Properties predicted by machine learning for materials that may not exist (not calculations):

We ran ML-r²SCAN + SOC on BaAgScSe3 (P21/m) and found that its r2SCAN gap with the coupling is 0.87 eV.
When Mg3In2O6 (P1) is calculated with ML-r²SCAN shifted to the HSE06 gap, the direct absorption at 589 nm is 0.0 per μm.